1. Ba2Co2Si3As2O14 in P1: ML-r²SCAN, with HSE06's ε∞ ε_s 9